# Values estimated by a neural network (not simulated directly)

lanthanum cobaltate (I4̄2m) was studied in ML-r²SCAN shifted to the HSE06 gap, where its optical anisotropy Δn in the long-wavelength limit equals 0.112. Si₁₀Sn₁₀TeH₁₄S (P2₁/c) was studied in ML-r²SCAN+rVV10 shifted to the HSE06 gap, where its optical anisotropy Δn in the long-wavelength limit equals 0.202. Within ML-r²SCAN shifted to the HSE06 gap, Fr₃Cr₂H₉ (P6₃/mmc) is found to have an optical anisotropy Δn in the long-wavelength limit of 0.032. K₃MoN₃ (Cmcm) was studied in ML-r²SCAN shifted to the HSE06 gap, where its optical anisotropy Δn in the long-wavelength limit equals 0.268. Within ML-r²SCAN+rVV10 shifted to the HSE06 gap, BaSnBr₄ (C2/m) is found to have an optical anisotropy Δn in the long-wavelength limit of 0.084. Within ML-r²SCAN shifted to the HSE06 gap, Ca₂Zn₃(PO₄)₂(CO₃)₂ (P2₁/c) is found to have an optical anisotropy Δn in the long-wavelength limit of 0.055. Within ML-r²SCAN shifted to the HSE06 gap, ZnB₁₂C₂ (P4₁) is found to have an optical anisotropy Δn in the long-wavelength limit of 0.063. Sc₃O₂(BO₃) (Pbam) was studied in ML-r²SCAN+U shifted to the HSE06 gap, where its optical anisotropy Δn in the long-wavelength limit equals 0.203. Pu₂Np₃Mn₅Cd₁₀O₃₀ (R3̄) was studied in ML-r²SCAN+U shifted to the HSE06 gap, where its optical anisotropy Δn in the long-wavelength limit equals 0.065. C18H12Cl2AgO4 (C2/m) was studied in ML-r²SCAN+rVV10 shifted to the HSE06 gap, where its optical anisotropy Δn in the long-wavelength limit equals 0.71. Within ML-r²SCAN shifted to the HSE06 gap with spin–orbit coupling, ordered Ba₀.₅Sr₀.₅FeBi (P4/ncc) is found to have an optical anisotropy Δn in the long-wavelength limit of 0.35. SrCeN2I (P21/m) was studied in ML-r²SCAN+rVV10 shifted to the HSE06 gap, where its optical anisotropy Δn in the long-wavelength limit equals 0.212. Within ML-r²SCAN shifted to the HSE06 gap, K6US6 (Fmm2) is found to have an optical anisotropy Δn in the long-wavelength limit of 0.0202. Within ML-r²SCAN shifted to the HSE06 gap, Tm₃PO₃ (C2/m) is found to have an optical anisotropy Δn in the long-wavelength limit of 0.32. Within ML-r²SCAN+rVV10 shifted to the HSE06 gap, ordered CrSi₀.₈₇₅Sn₀.₁₂₅Se₃ (P6₃) is found to have an optical anisotropy Δn in the long-wavelength limit of 0.115. BaAcAlSe₄ (P2₁/m) was studied in ML-r²SCAN+rVV10 shifted to the HSE06 gap, where its optical anisotropy Δn in the long-wavelength limit equals 0.045.